Rough figures, taken from calculations and perturbed at random

Compound; Space group; System; Functional; Fixed-charge binding energy for N_O(-1) + Nb_Hf(0) → N_O–Nb_Hf(-1) [eV]
monoclinic HfO2; P21/c; N_O-Nb_Hf pair; approximate HSE06; 0.09